{"compound": "β-Al0.75In0.5Ga0.75O3/β-Al0.25Ga1.75O3 heterostructure grown on β-AlIn0.5Ga0.5O3(010)", "method": "an ML model of a dielectric-dependent hybrid + SOC", "remark": "this method failed a lab check", "valence band discontinuity ΔEv (positive if higher in β-Al0.75In0.5Ga0.75O3) [eV]": -0.04}
{"compound": "Ni2S", "space_group": "P-3m1, no. 164", "method": "ML-r2SCAN+rVV10", "unscreened plasma frequency [eV]": 4.61}